# A fitted model's guesses for materials that may not exist

We ran ML-r2SCAN+rVV10 on Li2NiMnTe4 (space group I-42m) and found that its zero point energy is 29 meV/atom.
When YGaMoO6 (space group P-6c2) is calculated with ML-r2SCAN meta-GGA, the zero point energy is 69 meV/atom.
We ran ML-r2SCAN meta-GGA on Sr2SnGeP4 (space group I-4) and found that its zero point energy is 35 meV/atom.
When ordered In0.75Ga0.25P (space group P-43m) is calculated with ML-r2SCAN+rVV10, the zero point energy is 40 meV/atom.
We ran ML-r2SCAN meta-GGA on Al3Ga3AsPO14 (space group P31m) and found that its zero point energy is 88 meV/atom.
We ran ML-r2SCAN meta-GGA on CoSnO3 (space group P4mm) and found that its zero point energy is 64 meV/atom.
We ran ML-r2SCAN+U on Sr2GaRuO6 (space group Fm-3m) and found that its zero point energy is 59 meV/atom.
When CsK4TlCu2F10 (space group Fmm2) is calculated with ML-r2SCAN meta-GGA, the zero point energy is 34 meV/atom.
When K3Pt2Br9 (space group P31c) is calculated with ML-r2SCAN+U+rVV10, the zero point energy is 20 meV/atom.
We ran ML-r2SCAN meta-GGA on Gd3YPt4S14 (space group P1) and found that its zero point energy is 40 meV/atom.
When RbCd2(BO3)F2 (space group R-3c) is calculated with ML-r2SCAN meta-GGA, the zero point energy is 65 meV/atom.
We ran ML-r2SCAN+U on Y2W2O7 (space group C2/m) and found that its zero point energy is 63 meV/atom.
When NaLuTe2 (space group R-3m) is calculated with ML-r2SCAN meta-GGA, the zero point energy is 19 meV/atom.
We ran ML-r2SCAN meta-GGA on RbNb(PO4)2 (space group C2/c) and found that its zero point energy is 88 meV/atom.
When La3InCu15Sn2 (space group I4/mmm) is calculated with ML-r2SCAN meta-GGA, the zero point energy is 24 meV/atom.
We ran ML-r2SCAN+rVV10 on Na2YMnAgTe4 (space group P21) and found that its zero point energy is 20 meV/atom.
We ran ML-r2SCAN meta-GGA on YOF (space group P21/c) and found that its zero point energy is 56 meV/atom.
When Ti(SeO4)2 (space group R3) is calculated with ML-r2SCAN meta-GGA, the zero point energy is 77 meV/atom.
When CuMg2S4 (space group P-3m1) is calculated with ML-r2SCAN meta-GGA, the zero point energy is 41 meV/atom.
When Y6PdBr10 (space group P-1) is calculated with ML-r2SCAN+rVV10, the zero point energy is 22 meV/atom.
We ran ML-r2SCAN meta-GGA on BaTe6O12 (space group P4/n) and found that its zero point energy is 57 meV/atom.
When SrTlOF3 (space group P21/c) is calculated with ML-r2SCAN meta-GGA, the zero point energy is 43 meV/atom.
When CsHGeO3 (space group P-1) is calculated with ML-r2SCAN meta-GGA, the zero point energy is 99 meV/atom.
We ran ML-r2SCAN meta-GGA on Ra2FeH6 (space group Fm-3m) and found that its zero point energy is 134 meV/atom.